Properties predicted by machine learning for real and hypothetical materials (not calculations)

Task: estimate the ML-r²SCAN+rVV10 result for Ho₄AgBiS₈ [R3m] (remark: without LO-TO splitting).
Answer: highest zone-center phonon 334 cm-1

Task: estimate the ML-r²SCAN+rVV10 result for Ba₂Be₃Zn₅S₁₀ [P1] (remark: without LO-TO splitting).
Answer: highest zone-center phonon 601 cm-1

Task: estimate the ML-r²SCAN result for Sc2Al4O9 [P-3c1] (remark: without LO-TO splitting).
Answer: highest zone-center phonon 777 cm-1

Task: estimate the ML-r²SCAN result for La₃N₂Se [Cmcm] (remark: without LO-TO splitting).
Answer: highest zone-center phonon 463 cm-1

Q: What does ML-r²SCAN give for KNaEuNbO₅ [P4/nmm] (remark: without LO-TO splitting)?
A: The highest zone-center phonon is 819 cm-1.

Task: estimate the ML-r²SCAN result for KNa₇Pb₂O₇ [P2₁/c] (remark: without LO-TO splitting).
Answer: highest zone-center phonon 555 cm-1

Q: What does ML-r²SCAN give for spinel CuCrTiS₄ [Imma] (remark: without LO-TO splitting)?
A: The highest zone-center phonon is 394 cm-1.

Q: What does ML-HSE06 give for SrC2O5 [Pc] (remark: without LO-TO splitting)?
A: The highest zone-center phonon is 1722 cm-1.

Task: estimate the ML-r²SCAN+rVV10 result for LiTlCNO [P-1] (remark: without LO-TO splitting).
Answer: highest zone-center phonon 2247 cm-1

Task: estimate the ML-r²SCAN result for Ag3P2O7 [Imma] (remark: without LO-TO splitting).
Answer: highest zone-center phonon 1123 cm-1

Q: What does ML-r²SCAN+U give for Ca3AlFe2ClO7 [P-1] (remark: without LO-TO splitting)?
A: The highest zone-center phonon is 777 cm-1.

Q: What does ML-r²SCAN give for SrFeAlO₄ [I4̄] (remark: without LO-TO splitting)?
A: The highest zone-center phonon is 825 cm-1.

Q: What does ML-r²SCAN+U give for Ca₂MnO₄ [Pbam] (remark: without LO-TO splitting)?
A: The highest zone-center phonon is 632 cm-1.

Task: estimate the ML-r²SCAN+U result for SrMn6O11 [Cmc21] (remark: without LO-TO splitting).
Answer: highest zone-center phonon 696 cm-1

Task: estimate the ML-r²SCAN result for Ba₃CaTa₂CoO₁₀ [Cc] (remark: without LO-TO splitting).
Answer: highest zone-center phonon 816 cm-1

Q: What does ML-r²SCAN give for CaSr2(PO4)2 [P-3] (remark: without LO-TO splitting)?
A: The highest zone-center phonon is 1116 cm-1.

Q: What does ML-r²SCAN give for La₂MgF₈ [C2/m] (remark: without LO-TO splitting)?
A: The highest zone-center phonon is 519 cm-1.

Task: estimate the ML-r²SCAN+U+rVV10 result for Sr₉ZrTcAs₆O₇ [C2/m] (remark: without LO-TO splitting).
Answer: highest zone-center phonon 628 cm-1

Q: What does ML-r²SCAN+U give for BaSr₂Y₂Ni₂PtO₁₀ [Cm] (remark: without LO-TO splitting)?
A: The highest zone-center phonon is 687 cm-1.

Task: estimate the ML-r²SCANh result for AcAuO₂ [R3̄m] (remark: without LO-TO splitting).
Answer: highest zone-center phonon 635 cm-1

Q: What does ML-r²SCAN+rVV10 give for BiRbTeS [P321] (remark: without LO-TO splitting)?
A: The highest zone-center phonon is 244 cm-1.

Q: What does ML-r²SCAN+rVV10 give for C₂H₁₂F₆N₂O₆Sr₂U₂ [P1̄] (remark: without LO-TO splitting)?
A: The highest zone-center phonon is 3652 cm-1.

Q: What does ML-r²SCAN give for Y₂Mo₃O₁₂ [Pba2] (remark: without LO-TO splitting)?
A: The highest zone-center phonon is 999 cm-1.

Task: estimate the ML-r²SCAN result for Li₂La₂Zr₂UCu₂N₆ [P6₃mc] (remark: without LO-TO splitting).
Answer: highest zone-center phonon 645 cm-1

Task: estimate the ML-r²SCAN+U result for Ca7Cr4O16(PO4)2 [P1] (remark: without LO-TO splitting).
Answer: highest zone-center phonon 1115 cm-1

Q: What does ML-r²SCAN+rVV10 give for BiInSe3 [Ama2] (remark: without LO-TO splitting)?
A: The highest zone-center phonon is 207 cm-1.

Task: estimate the ML-r²SCAN+U result for Sr2ScWO6 [P21/c] (remark: without LO-TO splitting).
Answer: highest zone-center phonon 818 cm-1

Q: What does ML-r²SCAN give for LaAs3O9 [C2] (remark: without LO-TO splitting)?
A: The highest zone-center phonon is 961 cm-1.

Task: estimate the ML-r²SCAN result for ZnGa₂S₄ [I4̄2d] (remark: without LO-TO splitting).
Answer: highest zone-center phonon 377 cm-1

Task: estimate the ML-r²SCAN result for BaLa2O4 [Pnma] (remark: without LO-TO splitting).
Answer: highest zone-center phonon 537 cm-1

Q: What does ML-r²SCAN give for SrSb₂O₆ [Pnma] (remark: without LO-TO splitting)?
A: The highest zone-center phonon is 787 cm-1.

Q: What does ML-r²SCAN+rVV10 give for Al2SiF6 [Fmmm] (remark: without LO-TO splitting)?
A: The highest zone-center phonon is 786 cm-1.